At the ML-r2SCAN+rVV10 level, amorphous Si₀.₆₁Na₀.₃₉O₁.₄₂ (remark: a learned potential made the glass) shows a density of 2.36 g/cm3. According to ML-r2SCAN+rVV10, amorphous Si₀.₈₃Al₀.₁₂Mg₀.₀₅O₁.₈₉ (remark: a learned potential made the glass) has a density of 2.31 g/cm3. At the ML-r2SCAN+rVV10 level, amorphous Sn29Zn9Sb5W57 (remark: a learned potential made the glass) shows a density of 13.07 g/cm3. According to ML-r2SCAN+rVV10, amorphous La51Ti31Si12Ir6 oxynitride with 36% N (remark: a learned potential made the glass) has a density of 5.61 g/cm3. At the ML-r2SCAN+rVV10 level, amorphous B₀.₄₄Si₀.₄₁Hf₀.₁₅O₁.₇₈ (remark: a learned potential made the glass) shows a density of 3.06 g/cm3. According to ML-r2SCAN+rVV10, amorphous Si₀.₄₁La₀.₃₈Ti₀.₂₁O₁.₈₁ (remark: a learned potential made the glass) has a density of 4.41 g/cm3. At the ML-r2SCAN+rVV10 level, amorphous Nb46Al45Si9 oxide (remark: a learned potential made the glass) shows a density of 3.82 g/cm3. At the ML-DFT (r2SCAN) level, amorphous Ti₀.₄₈Ni₀.₄₃Al₀.₀₉ (remark: a learned potential made the glass) shows a density of 6.08 g/cm3. According to ML-r2SCAN+rVV10, amorphous Ti81Nb10La9 oxide (remark: a learned potential made the glass) has a density of 4.32 g/cm3. According to ML-r2SCAN+rVV10, amorphous Hf₀.₅₇Zr₀.₃₁Ta₀.₀₈Si₀.₀₄O₂.₀₄ (remark: a learned potential made the glass) has a density of 7.89 g/cm3. At the ML-r2SCAN+rVV10 level, amorphous Si₀.₅₈Ga₀.₂₄Zr₀.₁₈O₁.₈₈ (remark: a learned potential made the glass) shows a density of 3.23 g/cm3. According to ML-r2SCAN+rVV10, amorphous Se₀.₆Sb₀.₂₅Ag₀.₁₅ (remark: a learned potential made the glass) has a density of 5.70 g/cm3.